cubic Hf3Zn6In2Ga (#225)
functional: ML-GGA-PBEsol
resistivity ρ at 300 K: 18.8 μΩ-cm

orthorhombic HfCu3Sn4I4 (#25)
functional: ML-GGA-PBEsol
resistivity ρ at 300 K: 49 μΩ-cm

tetragonal Zn7Ru (#123)
functional: ML-r2SCAN meta-GGA
resistivity ρ at 300 K: 15.3 μΩ-cm

cubic Pd7Rh (#229)
functional: ML-GGA-PBEsol
resistivity ρ at 300 K: 9.1 μΩ-cm